- (011) In2Ru surface [Fddd, No. 70]: ML-r2SCAN ΔE_F* (r2SCAN) -0.58 eV
- CoGaN2 [R3m, No. 160]: ML-r2SCAN ΔEf -0.16 eV atom⁻¹
- ordered Ga0.5Al0.5As [P-4m2, No. 115], Te replacing As: ML-r2SCAN+rVV10 with HSE06 band edges (remark: further charges may be stable) (-1/0) defect level above the top of the valence band 2.02 eV
- cubic cesium lead bromide (100)/orthorhombic ScAlN2(100) [wurtzite (11-20)] stack: ML-r2SCAN+rVV10 with HSE06 band edges Ev(CsPbBr3) - Ev(ScAlN2) 1.00 eV
- InSc3 [Pmmn, No. 59]: ML-r2SCAN, quasi-harmonic to first order r²SCAN orientation-averaged coefficient of linear thermal expansion at room temperature 11.5 10⁻⁶/K
- La2ZnRhO6 [P21/c], neutral Zn vacancy, Zn-rich: ML-r2SCAN ΔEf 3.48 eV
- Si0.75Ge0.25/Al0.6875Ga0.3125As heterostructure grown on Si(001): ML-HSE06 with spin–orbit coupling (remark: this method failed a lab check) Ec(Al0.6875Ga0.3125As) - Ec(Si0.75Ge0.25) 0.22 eV
- ZnV2O6 [Pbcn], Li on Zn's site, in the growth that favours it most: ML-r2SCAN with HSE06 band edges (remark: further charges may be stable) midgap formation energy 0.75 eV
- (102) Bi2EuFO4 surface [P4/mmm, No. 123], from the bulk band edges: ML-r2SCAN IP 5.30 eV
- hexagonal tungsten diselenide (0001) with a tetragonal InGaP2(001) [zincblende (100)] overlayer: ML-r2SCAN+rVV10 (remark: this method failed a lab check) W_sep 0.35 J/m^2
- GaAs0.4375P0.4375Sb0.125/In0.375Ga0.625P heterostructure grown on In0.3125Al0.6875P(001): ML-HSE06 with spin–orbit coupling (remark: this method failed a lab check) Ev(GaAs0.4375P0.4375Sb0.125) - Ev(In0.375Ga0.625P) 0.50 eV
- amorphous Si0.78Y0.22O1.698N0.128: ML-r2SCAN+rVV10 (remark: a learned potential made the glass) Young's modulus 83 GPa
- GaS2Sn [I4/mcm, No. 140]: ML-r2SCAN room-temperature resistivity 63 uOhm cm
- ilmenite-type calcium stannate (10-14)/monoclinic Bi2In4S9(100) stack: ML-r2SCAN+rVV10 with HSE06 band edges Ev(CaSnO3) - Ev(Bi2In4S9) -1.38 eV
- gallium nitride (000-1) contacted by triiron silicide: ML-r2SCAN with HSE06 band edges (remark: this method failed a lab check) electron barrier height 0.50 eV
- CaNi2Sn2Ti6Zn8 [F-43m, No. 216]: ML-r2SCAN plasma frequency 1.34 eV
- zinc sulfide (001) contacted by nickel monoaluminide: ML-r2SCAN interface energy per unit area 1.15 J/m^2
- Br4SeTl6 [P4/mnc, No. 128]: ML-r2SCAN+rVV10 mh 0.41 m_e
- P63/mmc NbSe2(0001) on I4/mmm Bi2O2S(101): ML-r2SCAN+rVV10 with HSE06 band edges (remark: this method failed a lab check) electron barrier height 1.04 eV
- (201) Ca2N4PSc surface [P2_1/m, No. 11]: ML-r2SCAN surface energy 1.20 J/m^2
- HfB2 on BeTe(110): ML-r2SCAN interface energy per unit area 2.00 J/m^2
- Al2Ti7WZr4 [P-3m1, No. 164]: ML-r2SCAN estimated Eg 0.00 eV
- Pb(001) on MgAl2O4(001) (spinel structure): ML-r2SCAN+rVV10 with HSE06 band edges electron barrier height 3.19 eV
- amorphous Bi61Ba39 oxide: ML-r2SCAN (remark: a learned potential made the glass) DC dielectric constant 17.0
- Au5Sc3Se10Y2 [R3, No. 146]: ML-r2SCAN static dielectric constant 17.5
- Ca12Fe3RhSr4 [P-3m1, No. 164]: ML-r2SCAN elastic shear modulus 10.6 GPa
- In2AsP(001) contacted by Ta2Ni: ML-r2SCAN with HSE06 band edges (remark: this method failed a lab check) electron barrier height 0.05 eV
- Ti52P35Al13 glass: ML-r2SCAN (remark: a learned potential made the glass) formation energy -0.81 eV atom⁻¹
- tetragonal nickel fluoride (100)/sillenite bismuth silicon oxide (100) stack: ML-r2SCAN+rVV10 with HSE06 band edges Ev(NiF2) - Ev(Bi12SiO20) -1.23 eV
- thortveitite-type Lu2O7Si2, Zr replacing Lu: ML-HSE06 (remark: further charges may be stable) (0/+1) defect level above the top of the valence band 5.34 eV
- monoclinic titanium trisulfide (10-1)/orthorhombic tantalum(V) nitride (001) stack: ML-r2SCAN+rVV10 with HSE06 band edges Ev(TiS3) - Ev(Ta3N5) 0.03 eV
- gallium antimonide (110) contacted by Cu2As: ML-r2SCAN with HSE06 band edges (remark: this method failed a lab check) electron barrier height 0.38 eV